ML-HSE06+SOC gives the interface of InₓGa₁₋ₓAs (x = 0.0625) with In₀.₀₆₂₅Al₀.₉₃₇₅P₀.₆₂₅Sb₀.₃₇₅ (substrate: GaAs(001)) (remark: this method failed a lab check) a valence band offset ΔE_v (positive if lower in In₀.₀₆₂₅Al₀.₉₃₇₅P₀.₆₂₅Sb₀.₃₇₅) of 0.02 eV.

ML-HSE06+SOC gives the interface of In₀.₃₁₂₅Ga₀.₆₈₇₅As₀.₇₅Sb₀.₂₅ with In₀.₅₆₂₅Al₀.₁₈₇₅Ga₀.₂₅As (substrate: InP(001)) (remark: this method failed a lab check) a valence band offset ΔE_v (positive if lower in In₀.₅₆₂₅Al₀.₁₈₇₅Ga₀.₂₅As) of 0.37 eV.

ML-HSE06+SOC predicts that the interface of CdSe with Hg₀.₀₆₂₅Cd₀.₉₃₇₅S₀.₂₅Se₀.₇₅ (substrate: InP(001)) (remark: this method failed a lab check) has a valence band offset ΔE_v (positive if lower in Hg₀.₀₆₂₅Cd₀.₉₃₇₅S₀.₂₅Se₀.₇₅) of 0.08 eV.

ML-HSE06+SOC gives Hg0.3125Cd0.3125Mg0.375Se/In0.4375Al0.125Ga0.4375As0.75Sb0.25 on GaAs0.1875Sb0.8125(001) (remark: this method failed a lab check) a valence band offset ΔE_v (positive if lower in In₀.₄₃₇₅Al₀.₁₂₅Ga₀.₄₃₇₅As₀.₇₅Sb₀.₂₅) of -1.03 eV.

ML-HSE06+SOC predicts that the interface of In₀.₅Al₀.₁₂₅Ga₀.₃₇₅As with GaAs₁₋ₓSbₓ (x = 0.3125) (substrate: GaAs(001)) (remark: this method failed a lab check) has a valence band offset ΔE_v (positive if lower in GaAs₀.₆₈₇₅Sb₀.₃₁₂₅) of -0.37 eV.

ML-HSE06+SOC predicts that In0.9375Ga0.0625As/InAs0.75Sb0.25 on In0.0625Ga0.9375Sb(001) (remark: this method failed a lab check) has a valence band offset ΔE_v (positive if lower in InAs₀.₇₅Sb₀.₂₅) of -0.22 eV.

ML-HSE06+SOC predicts that the interface of CdSe with In₀.₅₆₂₅Al₀.₃₇₅Ga₀.₀₆₂₅As (substrate: GaSb(001)) (remark: this method failed a lab check) has a valence band offset ΔE_v (positive if lower in In₀.₅₆₂₅Al₀.₃₇₅Ga₀.₀₆₂₅As) of -0.75 eV.

ML-HSE06+SOC predicts that In0.125Al0.875As0.0625Sb0.9375/Al0.5Ga0.5As0.25Sb0.75 on InP(001) (remark: this method failed a lab check) has a valence band offset ΔE_v (positive if lower in Al₀.₅Ga₀.₅As₀.₂₅Sb₀.₇₅) of 0.04 eV.

ML-HSE06+SOC predicts that the interface of AlₓGa₁₋ₓSb (x = 0.25) with AlAs₁₋ₓSbₓ (x = 0.75) (substrate: AlSb(001)) (remark: this method failed a lab check) has a valence band offset ΔE_v (positive if lower in AlAs₀.₂₅Sb₀.₇₅) of 0.40 eV.

ML-HSE06+SOC gives ZnTe/Zn0.75Cd0.25Te on InP(001) (remark: this method failed a lab check) a valence band offset ΔE_v (positive if lower in Zn₀.₇₅Cd₀.₂₅Te) of -0.05 eV.

ML-HSE06+SOC gives the interface of ZnₓCd₁₋ₓTe (x = 0.625) with Hg₀.₄₃₇₅Cd₀.₅₆₂₅S₀.₅₆₂₅Se₀.₄₃₇₅ (substrate: Zn₀.₇₅Cd₀.₂₅Te(001)) (remark: this method failed a lab check) a valence band offset ΔE_v (positive if lower in Hg₀.₄₃₇₅Cd₀.₅₆₂₅S₀.₅₆₂₅Se₀.₄₃₇₅) of 0.58 eV.

ML-HSE06+SOC predicts that Si0.625Ge0.375/ZnSe0.75Te0.25 on GaAs(110) (remark: this method failed a lab check) has a valence band offset ΔE_v (positive if lower in ZnSe₀.₇₅Te₀.₂₅) of 0.69 eV.

ML-HSE06+SOC gives InP/Hg0.125Zn0.5625Cd0.3125Se on InP(001) (remark: this method failed a lab check) a valence band offset ΔE_v (positive if lower in Hg₀.₁₂₅Zn₀.₅₆₂₅Cd₀.₃₁₂₅Se) of 0.23 eV.

ML-HSE06+SOC gives the interface of InP with AlAs₁₋ₓSbₓ (x = 0.4375) (substrate: InP(001)) (remark: this method failed a lab check) a valence band offset ΔE_v (positive if lower in AlAs₀.₅₆₂₅Sb₀.₄₃₇₅) of -0.40 eV.

ML-HSE06+SOC predicts that the interface of InₓAl₁₋ₓP (x = 0.8125) with AlₓGa₁₋ₓAs (x = 0.3125) (substrate: Ge(001)) (remark: this method failed a lab check) has a valence band offset ΔE_v (positive if lower in Al₀.₃₁₂₅Ga₀.₆₈₇₅As) of -0.30 eV.

ML-HSE06+SOC predicts that the interface of AlAs with AlₓGa₁₋ₓN (x = 0.1875) (substrate: GaN(101̄0)) (remark: this method failed a lab check) has a valence band offset ΔE_v (positive if lower in Al₀.₁₈₇₅Ga₀.₈₁₂₅N) of 0.63 eV.

ML-HSE06+SOC predicts that Ge/Si0.46875Ge0.53125 on GaAs(001) (remark: this method failed a lab check) has a valence band offset ΔE_v (positive if lower in Si₀.₄₆₈₇₅Ge₀.₅₃₁₂₅) of 0.33 eV.

ML-HSE06+SOC predicts that Zn0.875Cd0.125Se/In0.25Ga0.75As0.375P0.625 on GaAs0.125P0.875(001) (remark: this method failed a lab check) has a valence band offset ΔE_v (positive if lower in In₀.₂₅Ga₀.₇₅As₀.₃₇₅P₀.₆₂₅) of -0.57 eV.

ML-HSE06+SOC gives In0.375Ga0.625As0.125Sb0.875/In0.625Al0.375As0.6875Sb0.3125 on In0.6875Ga0.3125As(001) (remark: this method failed a lab check) a valence band offset ΔE_v (positive if lower in In₀.₆₂₅Al₀.₃₇₅As₀.₆₈₇₅Sb₀.₃₁₂₅) of 0.60 eV.

ML-HSE06+SOC gives the interface of InP with HgₓCd₁₋ₓS (x = 0.25) (substrate: InP(001)) (remark: this method failed a lab check) a valence band offset ΔE_v (positive if lower in Hg₀.₂₅Cd₀.₇₅S) of 0.63 eV.

ML-HSE06+SOC gives the interface of ZnₓCd₁₋ₓSe (x = 0.4375) with In₀.₈₁₂₅Ga₀.₁₈₇₅As₀.₆₂₅P₀.₃₇₅ (substrate: InP(001)) (remark: this method failed a lab check) a valence band offset ΔE_v (positive if lower in In₀.₈₁₂₅Ga₀.₁₈₇₅As₀.₆₂₅P₀.₃₇₅) of -0.69 eV.

ML-HSE06+SOC predicts that the interface of GaAs₁₋ₓSbₓ (x = 0.8125) with ZnSe (substrate: GaSb(001)) (remark: this method failed a lab check) has a valence band offset ΔE_v (positive if lower in ZnSe) of 1.13 eV.

ML-HSE06+SOC gives the interface of InₓGa₁₋ₓSb (x = 0.5) with In₀.₁₂₅Al₀.₁₈₇₅Ga₀.₆₈₇₅Sb (substrate: In₀.₅₆₂₅Al₀.₄₃₇₅Sb(001)) (remark: this method failed a lab check) a valence band offset ΔE_v (positive if lower in In₀.₁₂₅Al₀.₁₈₇₅Ga₀.₆₈₇₅Sb) of -0.02 eV.

ML-HSE06+SOC gives the interface of GaAs₁₋ₓPₓ (x = 0.9375) with In₀.₀₆₂₅Al₀.₃₇₅Ga₀.₅₆₂₅As₀.₁₂₅P₀.₈₇₅ (substrate: In₀.₁₂₅Al₀.₈₇₅As(001)) (remark: this method failed a lab check) a valence band offset ΔE_v (positive if lower in In₀.₀₆₂₅Al₀.₃₇₅Ga₀.₅₆₂₅As₀.₁₂₅P₀.₈₇₅) of 0.22 eV.

ML-HSE06+SOC predicts that the interface of AlₓGa₁₋ₓAs (x = 0.375) with GaAs₁₋ₓSbₓ (x = 0.6875) (substrate: InP(001)) (remark: this method failed a lab check) has a valence band offset ΔE_v (positive if lower in GaAs₀.₃₁₂₅Sb₀.₆₈₇₅) of -0.62 eV.

ML-HSE06+SOC gives In0.5Al0.5P/InAs0.5625P0.4375 on GaAs(001) (remark: this method failed a lab check) a valence band offset ΔE_v (positive if lower in InAs₀.₅₆₂₅P₀.₄₃₇₅) of -0.84 eV.

ML-HSE06+SOC gives the interface of In₀.₅Ga₀.₅As₀.₅Sb₀.₅ with InP (substrate: GaSb(001)) (remark: this method failed a lab check) a valence band offset ΔE_v (positive if lower in InP) of 0.57 eV.

ML-HSE06+SOC gives the interface of Al₀.₈₁₂₅Ga₀.₁₈₇₅As₀.₂₅Sb₀.₇₅ with Hg₀.₁₂₅Zn₀.₁₈₇₅Mg₀.₆₈₇₅Se (substrate: GaSb(001)) (remark: this method failed a lab check) a valence band offset ΔE_v (positive if lower in Hg₀.₁₂₅Zn₀.₁₈₇₅Mg₀.₆₈₇₅Se) of 1.47 eV.

ML-HSE06+SOC predicts that the interface of AlₓGa₁₋ₓSb (x = 0.5625) with AlAs₁₋ₓSbₓ (x = 0.3125) (substrate: CdSe(110)) (remark: this method failed a lab check) has a valence band offset ΔE_v (positive if lower in AlAs₀.₆₈₇₅Sb₀.₃₁₂₅) of 0.46 eV.

ML-HSE06+SOC predicts that the interface of In₀.₇₅Al₀.₁₈₇₅Ga₀.₀₆₂₅As₀.₇₅Sb₀.₂₅ with In₀.₅Al₀.₅As₀.₅P₀.₅ (substrate: InAs(001)) (remark: this method failed a lab check) has a valence band offset ΔE_v (positive if lower in In₀.₅Al₀.₅As₀.₅P₀.₅) of 0.34 eV.

ML-HSE06+SOC gives the interface of AlSb with InₓGa₁₋ₓAs (x = 0.4375) (substrate: GaSb(001)) (remark: this method failed a lab check) a valence band offset ΔE_v (positive if lower in In₀.₄₃₇₅Ga₀.₅₆₂₅As) of -0.01 eV.

ML-HSE06+SOC gives the interface of GaAs with HgₓMg₁₋ₓS (x = 0.0625) (substrate: Al₀.₇₅Ga₀.₂₅As(001)) (remark: this method failed a lab check) a valence band offset ΔE_v (positive if lower in Hg₀.₀₆₂₅Mg₀.₉₃₇₅S) of 2.24 eV.